Estimates, from a fitted model

For each compound: ML-estimated thermal conductivity [W/(m K)]; ML-estimated coefficient of linear thermal expansion [10⁻⁶ K⁻¹]; ML-estimated atomic volume [Å³ per atom]; ML-estimated rigidity modulus [GPa]; ML-estimated characteristic Debye temperature [K]
K2W3V4O20 2.3, 13, 14.4, 32.0, 342
Sb2Pd0.5Ir0.5 3.0, 10, 22, 54, 261
LuKTe2 2.1, 18, 34, 19.1, 182
Bi3LuK6O9 1.0, 22, 19.6, 18.0, 231
CdEu2Sb2 1.0, 16, 31, 24.5, 190
Cd4BiAgS6 0.60, 13, 23, 21.2, 213
Si2Pt 30, 10, 15.5, 70, 361
CdSr3I6Br2 0.44, 28, 37, 9.8, 137
V4P3 7.9, 11, 13.4, 104, 554
NiGe3S6 3.0, 13, 20, 22.2, 260